Surrogate-model predictions for materials that may not exist

crystal; method; remark; ideal work of separation (W_sep) [J/m^2]
film of Li(100) on CoAsS(010); ML-r2SCAN+rVV10; this method failed a lab check; 2.02
film of In(110) on ZrRh₃(111); ML-r2SCAN+rVV10; this method failed a lab check; 2.97
film of V(100) on AlInP₂(112) [zincblende (110)]; ML-r2SCAN+rVV10; this method failed a lab check; 3.03
film of Cu₂ZnGeTe₄(001) on rhombohedral Al₂O₃(0001); ML-r2SCAN+rVV10; this method failed a lab check; 0.81
Im-3m Fe(100) on P63/mmc AgAlO2(10-10); ML-r2SCAN+rVV10; this method failed a lab check; 1.74
film of AlP(110) on NdSe₂(100); ML-r2SCAN+rVV10; this method failed a lab check; 0.62
film of NiAl(111) on ScPd₃(111); ML-r2SCAN+rVV10; this method failed a lab check; 3.52
P63/mmc WSe2(0001) on P4/mmm BaNb7O9(001); ML-r2SCAN+rVV10; this method failed a lab check; 0.68